Properties predicted by machine learning for real and hypothetical materials (not simulated directly)

We ran ML-hybrid DFT (HSE06) on Sc2SnTe4(10-110) in R-3m (from the bulk band edges) and found that its ionization potential is 4.90 eV.

When In migration by the interstitial mechanism in InAlP2 in P-4m2 (charge: 3, path: the easiest) is calculated with ML-HSE06 on a learned potential's paths, the migration barrier is 0.99 eV.

We ran ML-r2SCAN+rVV10 with HSE06 band edges on Pnma Sr2Si(100) on P-3m1 Er2O2Se(0001) (remark: 4f levels left out) and found that its valence band step from Er2O2Se to Sr2Si is 2.06 eV.

We ran ML-r2SCAN+U on Mg4Nb3Cr3O16 in Aea2 and found that its modulus of rigidity is 82 GPa.